Surrogate-model predictions

According to ML-estimated r2SCAN+rVV10, a tetragonal MoO2(101)/LiGa(110) junction has an interfacial work of separation of 1.9 J m-2.